Neural-network predictions for known or invented materials.

Calculations on 1L HfSe2 supported on CoSi2(111) with ML-r2SCAN+rVV10 with HSE06 band edges (remark: this method failed a lab check) yield an electron barrier of 0.3 eV.
Calculations on the (001) surface plane of calcium metaborate [C2/m] with ML-r2SCAN+U yield an ionization potential of 6.6 eV.
With ML-r2SCAN+rVV10, we obtain for Mg8Cd3BeS12 [P1] a formation energy of -1.4 eV/atom.
Calculations on Sc4TiPt5 [P4/mmm] with ML-DFT (r2SCAN) yield a formation energy of -1.2 eV/atom.